Estimates, from a fitted model

Columns: ML-estimated total thermal conductivity [W/(m K)]; ML-estimated characteristic Debye temperature [kelvins]
YbZn2Bi2 is 1.9 164
IrNbS4 is 14 272
TlB1.2Sc1.8O5 is 2.5 404
Cu0.1HfTe1.5Se0.5 is 1.5 176
Ho0.5Gd0.5S1.01O0.015 is 17 262
rhombohedral NaSe2Y [R-3m] is 3.2 267
Zr2PPd is 9 314
NaLaSi2O6 is 2.2 470